Tm₄BS₃ (space group R-3m, #166) by ML-r²SCAN+rVV10 -> E_form -1.8 eV per atom
NbCrN/SiGe(001) stack by ML-r2SCAN -> interfacial energy σ 0.7 J/m²
Pd5B2 on Si(001), with segregated Zr by ML-r²SCAN with HSE06 band edges (remark: this method failed a lab check) -> n-type SBH 0.5 eV
InSiS3 (space group C2/m), Sn on S's site by ML-r²SCAN+rVV10 with HSE06 band edges (remark: further charges may be stable) -> (0/-) level relative to the valence band maximum 1.3 eV
Pb impurity in Ti at T = 550 K by ML-r2SCAN -> free energy of grain boundary segregation -0.4 eV
Pt3Ru on amorphous SiO2 by ML-r2SCAN (remark: a learned potential made the glass; this method failed a lab check) -> effective work function 5.0 eV
YW2Si2C (space group P4/mmm), (110) surface by ML-r2SCAN -> WF 4.1 eV
Ca₂Rh₄Ga₃Sn (space group P-4m2, #115) by ML-r2SCAN -> plasma energy 3.9 eV
MnScO(BO₃) (space group Pnma, #62) by ML-r²SCAN+U -> bulk modulus K 141 GPa
CaPdS2 (space group P42/mmc) by ML-HSE06 -> estimated bandgap energy 1.2 eV
Ca9YMn2MoN11 (space group P-1) by ML-DD-RSH-CAM with spin-orbit coupling -> estimated bandgap energy 1.6 eV
Ba₂Mn₆In₄Cu₂₆Ir₅ (space group Amm2, #38) by ML-r2SCAN -> plasma energy 2.7 eV